ML estimates

Calculations on Rb2Zr3Ti3Se12 (P3m1) with ML-DFT-r2SCAN yield an estimated band gap of 0.00 eV.

With ML-r2SCAN+U, we obtain for Ba2Co(AsO4)2 (P-1) (at a temperature of 300 K) an isotopically pure κph of 1.90 W/mK.

Calculations on amorphous 86.4SiO2-10.2Sc2O3-3.4Nb2O5 (mol%) with ML-r2SCAN+rVV10 (remark: a learned potential made the glass) yield a formation energy of -3.07 eV per atom.

With ML-DFT-r2SCAN, we obtain for amorphous HfO2 with a crystalline HfMoC2 metal gate (remark: a learned potential made the glass) an unrelaxed work of adhesion of 1.99 J/m^2.